Estimated by a model fitted to DFT

Within estimated r²SCAN+rVV10, cubic Li2Se(111) with a cubic K(110) overlayer (remark: this method failed a lab check: work of separation) is found to have an ideal work of separation (W_sep) of 0.29 J m⁻².
Within estimated r²SCAN+rVV10, cubic Co2FeAl(100) with a hexagonal Hf5Ge3(10-10) overlayer is found to have an ideal work of separation (W_sep) of 4.43 J m⁻².
Within estimated r²SCAN+rVV10, Os(0001) bonded to MgCO3(10−14) (calcite type) (remark: this method failed a lab check: a work of adhesion's change between two substrates) is found to have a separation work of 0.65 J m⁻².
Ni(111) bonded to SnO(001) (litharge type) was studied in estimated r²SCAN+rVV10 (remark: this method failed a lab check: a work of adhesion's change between two substrates), where its separation work equals 1.97 J m⁻².
Within estimated r²SCAN+rVV10, rhombohedral AgScO2(01-12) with a cubic ZnSe2(100) overlayer is found to have an ideal work of separation (W_sep) of 0.61 J m⁻².
Within estimated r²SCAN+rVV10, orthorhombic LaLuO3(100) with a monoclinic Ca3WO6(010) overlayer is found to have an ideal work of separation (W_sep) of 2.57 J m⁻².
Fd-3m LaRh2(111) on P63/mcm Nb5N6(0001) was studied in estimated r²SCAN+rVV10, where its ideal work of separation (W_sep) equals 3.5 J m⁻².
cubic C(111) with a cubic Li2Te(111) overlayer was studied in estimated r²SCAN+rVV10, where its ideal work of separation (W_sep) equals 0.96 J m⁻².
hexagonal ZrNi3(0001) with a hexagonal Ru(0001) overlayer was studied in estimated r²SCAN+rVV10, where its ideal work of separation (W_sep) equals 5.16 J m⁻².
Within estimated r²SCAN+rVV10, P63/mmc Tm(0001) on P63mc MgTe(10-10) (remark: this method failed a lab check: work of separation) is found to have an ideal work of separation (W_sep) of 1.25 J m⁻².
Within estimated r²SCAN+rVV10, cubic BeSe(110) with a hexagonal Ti3Se4(10-10) overlayer (remark: this method failed a lab check: work of separation) is found to have an ideal work of separation (W_sep) of 0.99 J m⁻².
orthorhombic Bi2Al4O9(010) with a cubic BaMoO3(110) overlayer was studied in estimated r²SCAN+rVV10 (remark: this method failed a lab check: work of separation), where its ideal work of separation (W_sep) equals 0.92 J m⁻².
orthorhombic Y3Ge4(001) with a tetragonal W2B(101) overlayer was studied in estimated r²SCAN+rVV10, where its ideal work of separation (W_sep) equals 3.57 J m⁻².
Within estimated r²SCAN+rVV10, orthorhombic ZrO2(100) with an orthorhombic CuSe2(010) overlayer (remark: this method failed a lab check: work of separation) is found to have an ideal work of separation (W_sep) of 0.42 J m⁻².
W(110) bonded to SiC(110) (zinc blende structure) was studied in estimated r²SCAN+rVV10 (remark: this method failed its lab check), where its separation work equals 4.02 J m⁻².
cubic CdTe(100) with a tetragonal ZnSb2O6(100) overlayer was studied in estimated r²SCAN+rVV10, where its ideal work of separation (W_sep) equals 0.55 J m⁻².
tetragonal IrO2(100) with a cubic Ir(110) overlayer was studied in estimated r²SCAN+rVV10, where its ideal work of separation (W_sep) equals 3.23 J m⁻².
K(110) on O-ended PdCoO2(0001) (delafossite structure) was studied in estimated r²SCAN+rVV10 (remark: this method has passed no lab check, and failed one on pairs that react), where its separation work equals 2.74 J m⁻².
cubic ZrN(100) with a TiSi2(010) [Cmcm] overlayer was studied in estimated r²SCAN+rVV10, where its ideal work of separation (W_sep) equals 2.36 J m⁻².
Pnma CaSnO3(010) on P63mc InN(10-10) was studied in estimated r²SCAN+rVV10, where its ideal work of separation (W_sep) equals 1.47 J m⁻².
hexagonal InGaO3(11-20) with a rhombohedral CuFeO2(01-12) overlayer was studied in estimated r²SCAN+rVV10, where its ideal work of separation (W_sep) equals 1.2 J m⁻².
Within estimated r²SCAN+rVV10, cubic LuS(100) with an orthorhombic ZrSi2(010) overlayer is found to have an ideal work of separation (W_sep) of 3.28 J m⁻².
Pnma NiSi(011) on Pnma Fe3C(010) was studied in estimated r²SCAN+rVV10, where its ideal work of separation (W_sep) equals 3.58 J m⁻².
Cmcm AgCuS(110) on Fm-3m BaO(100) was studied in estimated r²SCAN+rVV10, where its ideal work of separation (W_sep) equals 1.09 J m⁻².